Properties predicted by machine learning for materials that may not exist.

PbEuI4 (space group P2/m) by ML-r2SCAN+rVV10 shifted to the HSE06 gap => absorption threshold for vertical transitions at α = 1 μm⁻¹ 2.77 eV
Hf3MgU2SbO11 (space group P21) by ML-r2SCAN shifted to the HSE06 gap => absorption threshold for vertical transitions at α = 1 μm⁻¹ 1.56 eV
KNaCeBr6 (space group P-31c) by ML-r2SCAN+rVV10 shifted to the HSE06 gap => absorption threshold for vertical transitions at α = 1 μm⁻¹ 2.75 eV
La2MnS4 (space group Fd-3m) by ML-r2SCAN shifted to the HSE06 gap => absorption threshold for vertical transitions at α = 1 μm⁻¹ 3.15 eV
K2(NO3)(N3) (space group Amm2) by ML-r2SCAN+rVV10 shifted to the HSE06 gap => absorption threshold for vertical transitions at α = 1 μm⁻¹ 3.71 eV
Li4(OH)3Cl (space group P2_1/m) by ML-r2SCAN shifted to the HSE06 gap => absorption threshold for vertical transitions at α = 1 μm⁻¹ 6.61 eV
ZnI2 (space group Ibam) by ML-r2SCAN shifted to the HSE06 gap + spin-orbit coupling => absorption threshold for vertical transitions at α = 1 μm⁻¹ 3.78 eV
CaPt(AsO4)2 (space group P-3) by ML-r2SCAN shifted to the HSE06 gap => absorption threshold for vertical transitions at α = 1 μm⁻¹ 4.31 eV
SrTiZr(PO4)3 (space group R3c) by ML-r2SCAN+U shifted to the HSE06 gap => absorption threshold for vertical transitions at α = 1 μm⁻¹ 3.42 eV
Ca2Cu4MoWN8 (space group I-42m) by ML-r2SCAN shifted to the HSE06 gap => absorption threshold for vertical transitions at α = 1 μm⁻¹ 2.24 eV
CdBiF5 (space group P21/c) by ML-r2SCAN shifted to the HSE06 gap => absorption threshold for vertical transitions at α = 1 μm⁻¹ 6.10 eV
C30H41KO6Si (space group R3m) by ML-r2SCAN shifted to the HSE06 gap => absorption threshold for vertical transitions at α = 1 μm⁻¹ 4.30 eV
Y2ZrGeTe6 (space group P2) by ML-r2SCAN+rVV10 shifted to the HSE06 gap => absorption threshold for vertical transitions at α = 1 μm⁻¹ 1.22 eV
KZnH3 (space group Pm-3m) by ML-r2SCAN shifted to the HSE06 gap => absorption threshold for vertical transitions at α = 1 μm⁻¹ 4.41 eV
RbNa2AsS4 (space group I-42m) by ML-r2SCAN+rVV10 shifted to the HSE06 gap => absorption threshold for vertical transitions at α = 1 μm⁻¹ 3.75 eV
Ca5Sb2As (space group Pnma) by ML-r2SCAN+rVV10 shifted to the HSE06 gap => absorption threshold for vertical transitions at α = 1 μm⁻¹ 0.99 eV
ErVO4 (space group I41/a) by ML-r2SCAN shifted to the HSE06 gap => absorption threshold for vertical transitions at α = 1 μm⁻¹ 4.38 eV
LiCrAs2O7 (space group C2) by ML-r2SCAN+U+rVV10 shifted to the HSE06 gap => absorption threshold for vertical transitions at α = 1 μm⁻¹ 4.89 eV
Sr3ZnCoO6 (space group C2/c) by ML-r2SCAN+U shifted to the HSE06 gap => absorption threshold for vertical transitions at α = 1 μm⁻¹ 3.06 eV
RbPaCl14 (space group P1) by ML-r2SCAN+rVV10 shifted to the HSE06 gap => absorption threshold for vertical transitions at α = 1 μm⁻¹ 3.18 eV
Lu2ZnGa2O7 (space group P63mc) by ML-r2SCAN shifted to the HSE06 gap => absorption threshold for vertical transitions at α = 1 μm⁻¹ 4.09 eV
K2Mn3Tl2Ni3Br16 (space group I4/mmm) by ML-r2SCAN+U+rVV10 shifted to the HSE06 gap => absorption threshold for vertical transitions at α = 1 μm⁻¹ 2.54 eV
FeZrF7 (space group Fddd) by ML-r2SCAN+U shifted to the HSE06 gap => absorption threshold for vertical transitions at α = 1 μm⁻¹ 5.47 eV
K4Co(PO4)2 (space group C2/m) by ML-r2SCAN shifted to the HSE06 gap => absorption threshold for vertical transitions at α = 1 μm⁻¹ 5.27 eV
YAlF6 (space group Fm-3m) by ML-r2SCAN shifted to the HSE06 gap => absorption threshold for vertical transitions at α = 1 μm⁻¹ 9.88 eV
Ca2Mg3Zn2Cd3Sb10 (space group P2_12_12_1) by ML-r2SCAN shifted to the HSE06 gap => absorption threshold for vertical transitions at α = 1 μm⁻¹ 1.08 eV
CsNaCeBr6 (space group Pmmm) by ML-r2SCAN+rVV10 shifted to the HSE06 gap => absorption threshold for vertical transitions at α = 1 μm⁻¹ 2.54 eV
CaBiHO2 (space group P4/mmm) by ML-r2SCAN shifted to the HSE06 gap => absorption threshold for vertical transitions at α = 1 μm⁻¹ 2.16 eV
Ba2Cu2PaTe5 (space group C2/m) by ML-r2SCAN+rVV10 shifted to the HSE06 gap => absorption threshold for vertical transitions at α = 1 μm⁻¹ 1.62 eV
CsNaRuO4 (space group P2_1/m) by ML-r2SCAN shifted to the HSE06 gap => absorption threshold for vertical transitions at α = 1 μm⁻¹ 2.70 eV
C16H26N2O7 (space group P1) by ML-r2SCAN+rVV10 shifted to the HSE06 gap => absorption threshold for vertical transitions at α = 1 μm⁻¹ 5.30 eV
CaB2S6 (space group Cmce) by ML-r2SCAN shifted to the HSE06 gap => absorption threshold for vertical transitions at α = 1 μm⁻¹ 3.64 eV